- hexagonal Zr [P6_3/mmc, hexagonal], dilute limit of Ru doping: ML-r²SCAN heat of solution from its element 0.4 eV
- amorphous Si56Ta22H14O8 at 2.474 g/cm³: ML-r²SCAN (remark: a learned potential made the glass) static dielectric constant 17
- monoclinic HNdO5S [P2_1/c, monoclinic]: ML-r²SCAN hole mass 6 m_e
- monoclinic GaNi [C2/m, monoclinic], Ni_Ga–Ga_Ni double antisite, charge: 0: ML-r²SCAN energy to exchange two nearby atoms 1.5 eV
- orthorhombic Cu2Hf3Rh [Cmmm, orthorhombic]: ML-r²SCAN plasma frequency 4.0 eV
- Sc15Zn4Si6Sn7GeRh2 [R3]: ML-r²SCAN shear modulus 51 GPa
- ZnSeO4 [C2/m], Co on Zn's site: ML-HSE (remark: further charges may be stable) transition level above valence band (+1/0) 1.2 eV
- Tl2Pb2NiNb5 [P21/c]: ML-HSE predicted band gap 0.0 eV